Estimates, from a fitted model

Table. ML-estimated hardness [GPa].
Ga0.951Te0.049 = 2.44
Ga4La3Sn4 = 2.83
Mg2Pt2Yb = 3.65
Er3La3Ru2 = 2.25
NiV4 = 6.1
AuCa3S6 = 2.66
BiHf2 = 3.20
Ag9NdTe6 = 0.89